Cu(001) in contact with CaF2(110) was studied in ML-r2SCAN+rVV10 (remark: this method failed a lab check), where its ideal work of separation equals 0.5 J/m².
Within ML-r2SCAN+rVV10, Pd(001) on Ta2Si(112) (CuAl2 structure) (remark: this method failed a lab check) is found to have an ideal work of separation of 5.0 J/m².
Within ML-r2SCAN+rVV10, CuZn(110) in contact with AlF3(10−10) (remark: this method failed a lab check) is found to have an ideal work of separation of 0.2 J/m².
CuAu(101) in contact with SrSnO3(001) was studied in ML-r2SCAN+rVV10 (remark: this method failed a lab check), where its ideal work of separation equals 1.3 J/m².
Within ML-r2SCAN+rVV10, Pt(001) in contact with TaB(111) (remark: this method failed a lab check) is found to have an ideal work of separation of 5.2 J/m².
Tl(0001) in contact with RuO2(110) was studied in ML-r2SCAN+rVV10 (remark: this method failed a lab check), where its ideal work of separation equals 1.5 J/m².
Au(001) in contact with Ti-terminated CaTiO3(010) was studied in ML-r2SCAN+rVV10 (remark: this method failed a lab check), where its ideal work of separation equals 0.9 J/m².
Within ML-r2SCAN+rVV10, CuAu(101) on Sn-ended CaSnO3(010) (orthorhombic perovskite structure) (remark: this method failed a lab check) is found to have an ideal work of separation of 1.4 J/m².
NiAl(110) on Y-ended YB2(0001) (aluminium diboride structure) was studied in ML-r2SCAN+rVV10 (remark: this method failed a lab check), where its ideal work of separation equals 2.9 J/m².
Within ML-r2SCAN+rVV10, NiAl(110) on MgTiO3(10−14) (ilmenite structure) (remark: this method failed a lab check) is found to have an ideal work of separation of 1.0 J/m².
Nb(110) in contact with Zr-terminated ZrB2(0001) was studied in ML-r2SCAN+rVV10 (remark: this method failed a lab check), where its ideal work of separation equals 4.3 J/m².
Within ML-r2SCAN+rVV10, CuAu(101) in contact with VN(001) (remark: this method failed a lab check) is found to have an ideal work of separation of 1.6 J/m².